Estimated by a model fitted to DFT

Pnnm FeAs2(010) on Pmc21 ScAlN2(100) [wurtzite (11-20)] was studied in surrogate r²SCAN+rVV10, where its W_sep equals 1.5 J m⁻².
Within surrogate r²SCAN+rVV10, hafnium disilicide (111) covered by Pt3Sn (111) (remark: this method has passed no lab check, and failed one on pairs that react) is found to have a W_sep of 3.2 J m⁻².
indium (110) with a PrHg (111) overlayer was studied in surrogate r²SCAN+rVV10, where its W_sep equals 2 J m⁻².
P6/mmm ScB2(11-20) on I4/mmm TiGa3(112) was studied in surrogate r²SCAN+rVV10, where its W_sep equals 3.3 J m⁻².